Estimates, from a fitted model

For each compound: ML-estimated heat of formation [eV/at.]; ML-estimated incompressibility [GPa]; ML-estimated total thermal conductivity [W/(m K)]; ML-estimated atomic volume [Å³]
Co2 P1 Sn1: -0.34 150 14.0 13.8
NbFeSi$_{0.98}$Ga$_{0.02}$: -0.60 200 7.7 13.6
Zn0.28Cu1.72O: -0.70 110 2.39 12.7
CaO4: -1.3 48 2.44 13.4
Sn2 Zn11: -0.02 68 53 17.1
Hf1 Si3: -0.46 130 26.0 15.9
GaH3: 0.17 9 6.0 13.2
cubic Ir2 Li1 (space group Fd$\bar{3}$m): -0.10 200 20.4 15.1
CaCd3I8: -1.0 18 0.57 37
Ag7 Sb1 Se6: -0.17 43 0.229 23
Nd4Br5: -1.8 30 1.14 32
CoNi2: -0.03 190 139 10.9
Br8 Ga2 Pt1: -0.8 11 0.78 31
Ag1 Lu1: -0.28 80 43.3 22
Fe7.07Ni1.93S8: -0.56 90 2.42 15.3
Al4SbF9: -3.4 46 3.76 13.8
Te4Ru: -0.24 53 3.94 27
H0.05Zn0.2Cd0.8P2: -0.21 55 2.63 22
TiZn0.7Ga2.3: -0.40 100 33.8 15.6
Pt0.97S1.6Se0.4: -0.38 50 25.9 18.7
I9 Sm1 Y2: -1.6 15 0.62 42
Ag1 Ge1 Y1: -0.70 90 2.44 20
monoclinic rubidium ditungstate (Rb$_{2}$W$_{2}$O$_{7}$) (space group P2$_{1}$/c): -2.3 52 1.42 15.5
C1 Cd1 Fe3 N5: -0.03 120 8.5 12.1